amorphous Si72B21La7 oxide
functional: ML-r2SCAN+rVV10
remark: a learned potential made the glass
Young's modulus of elasticity: 53 GPa